Throughout this document, values are a machine-learned model's estimates of what the named functional would produce, not calculations or measurements. Some random noise has been added.

For an interstitial B atom at the Si(110) face beneath a layer of HfMo2 (remark: an idealized interface), we find the ML-estimated r2SCAN segregation energy (dopant energy at the best interface site minus that inside the semiconductor) to be -4.4 eV.
Entry for substitutional Li on the Mo site paired with a single As atom replacing Se at nearest-neighbour distance in monolayer MoSe2 (remark: all defects neutral): ML-estimated HSE06 pairwise binding energy = 0.6 eV.
The pair binding energy (energy of the isolated neutral defects minus that of the neutral pair) that ML-estimated HSE06 assigns to substitutional Au on the Ga site immediately neighbouring substitutional In on the Ga site in GaSb (F-43m) is about 0.27 eV.
In this work, the pair binding energy for a complex of an interstitial Mn atom and substitutional Mo at nearest-neighbour separation in germanium (remark: all defects neutral) at the ML-estimated HSE06 level is 2.5 eV.
Evaluating the pair binding energy (neutral charge states, negative if unbound) for the nearest-neighbour pair of one Na atom in an interstitial position and C occupying one Ge site in germanium with ML-estimated HSE06 gives 0.39 eV.
ML-estimated r2SCAN | interstitial Li located at the SiGe(110)/TiSi2 boundary (remark: an idealized interface) | solute segregation energy (energy with the dopant at its preferred interface site less that with it in the semiconductor) | -0.88 eV
Next is the nearest-neighbour pair of a single H interstitial and one Ag atom in an interstitial position in SiGe, ordered as zinc blende (the real alloy is random) (remark: all defects neutral), where ML-estimated HSE06 puts the pairwise binding energy at 1.39 eV.
Turning to the 1NN complex of substitutional Hf on the In site with the Li interstitial in InGaZnO4, the ML-estimated HSE06 neutral-state binding energy amounts to 0.3 eV.
In the ML-estimated r2SCAN description of the Sb/SiGe(110) heterointerface hosting B on a host lattice site (remark: an idealized interface), the interfacial dopant segregation energy is -0.4 eV.
